PbSe(110) [Fm-3m]/Cu₂CdSnS₄(103) [I-42m] interface
functional: ML-r²SCAN+rVV10
remark: this method failed a lab check
work of separation: 0.70 J/m²

TiIr₃(100) [Pm-3m]/Ga₂O₃(100) [C2/m] interface
functional: ML-r²SCAN+rVV10
remark: this method failed a lab check
work of separation: 1.87 J/m²

BaTe(100) [Fm-3m]/SnO₂(101) [P4₂/mnm] interface, coincidence cell 2
functional: ML-r²SCAN+rVV10
remark: this method failed a lab check
work of separation: 0.98 J/m²

Tb(0001) [P6₃/mmc]/Nb(100) [Im-3m] interface, coincidence cell 4
functional: ML-r²SCAN+rVV10
remark: this method failed a lab check
work of separation: 2.96 J/m²

I41/amd Sn(110) on I41/a CaZnF4(101), fit 2
functional: ML-r²SCAN+rVV10
remark: this method failed a lab check
work of separation: 0.56 J/m²

C(110) [Fd-3m]/CdS(110) [F-43m] interface
functional: ML-r²SCAN+rVV10
remark: this method failed a lab check
work of separation: 1.33 J/m²

R-3m RbLuS2(10-14) on Pa-3 PtAs2(110)
functional: ML-r²SCAN+rVV10
remark: this method failed a lab check
work of separation: 0.63 J/m²

CdCN₂(01-12) [R-3m]/La₂O₂Se(01-11) [P-3m1] interface
functional: ML-r²SCAN+rVV10
remark: this method failed a lab check
work of separation: 0.70 J/m²

GaN(110) [F-43m]/Ag(110) [Fm-3m] interface
functional: ML-r²SCAN+rVV10
remark: this method failed a lab check
work of separation: 1.43 J/m²

HfSiS(001) [P4/nmm]/AlN(11-20) [P6₃mc] interface
functional: ML-r²SCAN+rVV10
remark: this method failed a lab check
work of separation: 0.55 J/m²

BaO₂(110) [I4/mmm]/K₂S(110) [Fm-3m] interface
functional: ML-r²SCAN+rVV10
remark: this method failed a lab check
work of separation: 0.48 J/m²

TiCoSb(100) [F-43m]/PtSb(10-10) [P6₃/mmc] interface
functional: ML-r²SCAN+rVV10
remark: this method failed a lab check
work of separation: 2.04 J/m²

VIr₃(111) [Pm-3m]/La₂SiO₅(010) [P2₁/c] interface
functional: ML-r²SCAN+rVV10
remark: this method failed a lab check
work of separation: 1.29 J/m²

I41/amd ScPO4(100) on P63/mmc MoSe2(0001)
functional: ML-r²SCAN+rVV10
remark: this method failed a lab check
work of separation: 0.32 J/m²

MgAl₂C₂(10-11) [P-3m1]/CuInS₂(101) [I-42d] interface, coincidence cell 2
functional: ML-r²SCAN+rVV10
remark: this method failed a lab check
work of separation: 0.88 J/m²

P63/mmc Be(0001) on I41/amd Mo2N(101)
functional: ML-r²SCAN+rVV10
remark: this method failed a lab check
work of separation: 4.13 J/m²

BN(0001) [P6₃/mmc]/PbSe(100) [Fm-3m] interface
functional: ML-r²SCAN+rVV10
remark: this method failed a lab check
work of separation: 0.35 J/m²

TaRu(101) [P4/mmm]/RuSb₂(101) [Pnnm] interface
functional: ML-r²SCAN+rVV10
remark: this method failed a lab check
work of separation: 3.38 J/m²

SrCl₂(111) [Fm-3m]/Ge(110) [Fd-3m] interface
functional: ML-r²SCAN+rVV10
remark: this method failed a lab check
work of separation: 0.31 J/m²

TaVO₅(100) [Pnma]/MgSiN₂(010) [Pna2₁] interface
functional: ML-r²SCAN+rVV10
remark: this method failed a lab check
work of separation: 1.21 J/m²

YH₂(110) [Fm-3m]/MgSc₂S₄(110) [Fd-3m] interface
functional: ML-r²SCAN+rVV10
remark: this method failed a lab check
work of separation: 1.28 J/m²

Hf(10-11) [P6₃/mmc]/HfSe₃(001) [P2₁/m] interface, coincidence cell 2
functional: ML-r²SCAN+rVV10
remark: this method failed a lab check
work of separation: 2.84 J/m²

BN(0001) [P6₃/mmc]/RbH(100) [Fm-3m] interface
functional: ML-r²SCAN+rVV10
remark: this method failed a lab check
work of separation: 0.24 J/m²

P4/nmm Bi2OS2(001) on R-3m BaTiF6(10-10)
functional: ML-r²SCAN+rVV10
remark: this method failed a lab check
work of separation: 0.24 J/m²